Machine-learning estimates, not calculations

crystal & theory & remark & result \\
\hline
cubic Pt (110) grown on monoclinic ZnWO$_{4}$ (010) & ML-r2SCAN+rVV10 & this method failed a lab check: work of separation & work per unit area to separate the interface into two free surfaces 1.14 J/m2 \\
hexagonal Mo$_{2}$GaC (0001) grown on cubic SnTe (100) & ML-r2SCAN+rVV10 & this method failed a lab check: work of separation & work per unit area to separate the interface into two free surfaces 2.95 J/m2 \\
tetragonal FePt (101) grown on cubic TmTl (111) & ML-r2SCAN+rVV10 & - & work per unit area to separate the interface into two free surfaces 3.06 J/m2 \\
Li$_{3}$PO$_{4}$ (110) (lithiophosphate type) with a Ca (001) overlayer & ML-r2SCAN+rVV10 & this method failed a lab check: a work of adhesion's change between two substrates & reversible work per unit area to separate the interface into two free surfaces 0.66 J/m2 \\
Rb2PtCl6(111) [Fm-3m] covered by InSe(0001) [P-6m2] & ML-r2SCAN+rVV10 & - & work per unit area to separate the interface into two free surfaces 0.23 J/m2 \\
tetragonal WB (001) grown on cubic Ti$_{2}$C (100) & ML-r2SCAN+rVV10 & - & work per unit area to separate the interface into two free surfaces 4.76 J/m2 \\
P-4m2 Si3Ge(110) [diamond structure (100)] on P21/m ZrSe3(001) & ML-r2SCAN+rVV10 & - & work per unit area to separate the interface into two free surfaces 0.39 J/m2 \\
orthorhombic Ta$_{3}$N$_{5}$ (001) grown on orthorhombic AlGaN$_{2}$ (010) [wurtzite (10-10)] & ML-r2SCAN+rVV10 & - & work per unit area to separate the interface into two free surfaces 1.82 J/m2 \\
cubic Ca$_{2}$Ta$_{2}$O$_{7}$ (100) grown on cubic SrTe (100) & ML-r2SCAN+rVV10 & - & work per unit area to separate the interface into two free surfaces 0.63 J/m2 \\
hexagonal Re (10$\bar{1}$0) grown on trigonal SrMg$_{2}$As$_{2}$ (10$\bar{1}$1) & ML-r2SCAN+rVV10 & this method failed a lab check: work of separation & work per unit area to separate the interface into two free surfaces 1.71 J/m2 \\
cubic YB$_{12}$ (110) grown on hexagonal WN (0001) & ML-r2SCAN+rVV10 & - & work per unit area to separate the interface into two free surfaces 5.59 J/m2 \\
P-3m1 Mg3Sb2(0001) on P63mc PbI2(0001) & ML-r2SCAN+rVV10 & - & work per unit area to separate the interface into two free surfaces 0.28 J/m2 \\
P4/nmm CuMnAs(100) on Cmcm BaPd(010) & ML-r2SCAN+rVV10 & - & work per unit area to separate the interface into two free surfaces 1.28 J/m2 \\
Pm-3m ZrRu(110) on Fm-3m Au(111) & ML-r2SCAN+rVV10 & - & work per unit area to separate the interface into two free surfaces 3.4 J/m2 \\
cubic Pd (111) grown on cubic PrMg (111) & ML-r2SCAN+rVV10 & - & work per unit area to separate the interface into two free surfaces 3.94 J/m2 \\
rhombohedral KHoS$_{2}$ (0001) grown on cubic ZnAl$_{2}$S$_{4}$ (111) & ML-r2SCAN+rVV10 & - & work per unit area to separate the interface into two free surfaces 0.96 J/m2 \\